ordered Hf0.5Ti0.5O2 (P-1)
functional: ML-r²SCAN
ion-clamped dielectric constant: 5.2

ZnSb4Se7 (C2/m)
functional: ML-r²SCAN
optical dielectric constant calculated with r2SCAN: 17